{"formula": "Ba4Ir2S12Ti", "sg": "R-3m, no. 166", "xc": "ML-r2SCAN meta-GGA", "estimated E_gap [eV]": 0.41}
{"formula": "amorphous Se97Al3 oxynitride with 20% N", "xc": "ML-r2SCAN meta-GGA", "remark": "a learned potential made the glass", "formation energy E_f [eV per atom]": -1.26}
{"formula": "GeInSi", "sg": "C2/m, no. 12", "xc": "ML-r2SCAN meta-GGA", "bulk modulus B0 [GPa]": 60}
{"formula": "As4Co3Ge3", "sg": "Pbca, no. 61", "xc": "ML-r2SCAN+rVV10", "estimated E_gap [eV]": 0.00}
{"formula": "ScBiSe3", "sg": "P21/m", "case": "Bi on Sc's site, in the growth that favours it most", "xc": "ML-r2SCAN+rVV10 with HSE06 band edges", "remark": "further charges may be stable", "ΔHf (EF = E_VBM + Eg/2) [eV]": 0.05}
{"formula": "amorphous SiO2/HfO2 interface modified by an oxide layer of 50 at.% Sr and 50 at.% U on a cation basis", "xc": "ML-r2SCAN meta-GGA", "remark": "a learned potential made the glass; this method failed a lab check; the HfO2 is largely crystalline", "Vth shift [V]": -0.481}
{"formula": "C15Mg3Rh5Ru3Y14", "sg": "P6_3mc, no. 186", "xc": "ML-r2SCAN meta-GGA", "free-carrier plasma frequency [eV]": 1.59}
{"formula": "As2HfMg", "sg": "C2/m, no. 12", "xc": "ML-r2SCAN meta-GGA", "G [GPa]": 52}
{"formula": "Ca2Ga10La5Rh3Ru2", "sg": "Cmm2, no. 35", "xc": "ML-r2SCAN meta-GGA", "free-carrier plasma frequency [eV]": 2.28}
{"formula": "K3Ti9O20", "sg": "P1", "xc": "ML-r2SCAN+U+rVV10", "estimated E_gap [eV]": 1.32}
{"formula": "GeSeSr3", "sg": "Pnma, no. 62", "case": "(1 1 0) face", "xc": "ML-r2SCAN+rVV10", "surface energy per unit area [J/m^2]": 0.71}
{"formula": "Fm-3m CaF2(111) on R-3c Al2O3(0001)", "xc": "ML-r2SCAN+rVV10 with HSE06 band edges", "ΔEv (CaF2 relative to Al2O3) [eV]": -2.30}
{"formula": "Al0.6875In0.3125P/Ga0.75Al0.25As heterostructure, pseudomorphic on AlAs0.0625P0.9375(001)", "xc": "ML-HSE06 + spin-orbit coupling", "remark": "this method failed a lab check", "ΔEv (In0.3125Al0.6875P relative to Al0.25Ga0.75As) [eV]": -0.80}
{"formula": "Pnma TiSi(110) on Fm-3m KI(100)", "xc": "ML-r2SCAN+rVV10", "remark": "this method failed a lab check", "work of separation W_sep [J/m^2]": 0.47}
{"formula": "Ag2InLa4Se4", "sg": "P-3m1, no. 164", "xc": "ML-r2SCAN meta-GGA", "free-carrier plasma frequency [eV]": 2.20}
{"formula": "B3Hg2InMo2S4", "sg": "Pm, no. 6", "xc": "ML-r2SCAN+rVV10", "bulk modulus B0 [GPa]": 56}
{"formula": "NbPd3(101)/P(010)", "xc": "ML-r2SCAN+rVV10", "remark": "this method failed a lab check", "work of separation W_sep [J/m^2]": 2.88}
{"formula": "Na3Y4CuSe2S6", "sg": "Cm", "xc": "ML-HSE06 hybrid DFT", "ion-clamped dielectric constant": 5.14}
{"formula": "amorphous SiC0.833N2.333 (3.314 g/cc)", "xc": "ML-r2SCAN+rVV10", "remark": "a learned potential made the glass", "elastic modulus [GPa]": 345}
{"formula": "amorphous ZrBiB (atomic ratio Zr:Bi:B = 82:6:12)", "xc": "ML-r2SCAN meta-GGA", "remark": "a learned potential made the glass", "density ρ [g/cm³]": 6.66}
{"formula": "GeTe8Ti4", "sg": "F-43m, no. 216", "xc": "ML-r2SCAN, quasi-harmonic to first order", "average linear CTE at 300 K (r2SCAN) [ppm/°C]": 13.1}
{"formula": "Al2Ca3Ga4O12", "sg": "R-3m, no. 166", "xc": "ML-r2SCAN meta-GGA", "G [GPa]": 67}
{"formula": "AlF2H", "sg": "C2/c, no. 15", "case": "(0 0 1) face, from the bulk band edges", "xc": "ML-r2SCAN meta-GGA", "VBM depth below vacuum [eV]": 9.21}
{"formula": "CdS4Tb2", "sg": "Fd-3m, no. 227", "xc": "ML-r2SCAN meta-GGA", "remark": "4f levels left out", "estimated E_gap [eV]": 1.45}
{"formula": "amorphous SiO2/HfO2 interface with 10.9×10¹⁴ cations per cm² (50% Ba, 50% Tm) added as an oxide layer", "xc": "ML-r2SCAN meta-GGA", "remark": "a learned potential made the glass; this method failed a lab check; the HfO2 is largely crystalline", "Vth shift [V]": -0.888}
{"formula": "Fr2MgSnO3", "sg": "P-1", "xc": "ML-HSE06 hybrid DFT", "estimated E_gap [eV]": 2.97}
{"formula": "silicon diphosphide (SiP2)", "sg": "Pbam, no. 55", "case": "Ge-for-P substitution (Ge_P)", "xc": "ML-r2SCAN+rVV10 with HSE06 band edges", "remark": "further charges may be stable", "ε(0/-) − Ev [eV]": 0.89}
{"formula": "CaMnO6PPu", "sg": "P2_1/c, no. 14", "xc": "ML-r2SCAN, with HSE06's ε∞", "total (electronic + ionic) dielectric constant": 13.3}
{"formula": "BaRh2(As2O7)2", "sg": "P-1", "case": "(01-1) surface, from the bulk band edges", "xc": "ML-HSE06 hybrid DFT", "VBM depth below vacuum [eV]": 7.36}
{"formula": "BC3LaNi2Th4", "sg": "Pnma, no. 62", "xc": "ML-r2SCAN meta-GGA", "bulk modulus B0 [GPa]": 104}
{"formula": "C3Ge3Sb2", "sg": "P-3m1, no. 164", "xc": "ML-HSE06 hybrid DFT", "estimated E_gap [eV]": 0.00}
{"formula": "Al0.625In0.375N/Zn0.8125Cd0.1875O heterostructure, pseudomorphic on Mg0.3125Zn0.6875O(0001)", "xc": "ML-HSE06 + spin-orbit coupling", "remark": "this method failed a lab check", "ΔEc (Cd0.1875Zn0.8125O relative to In0.375Al0.625N) [eV]": -0.46}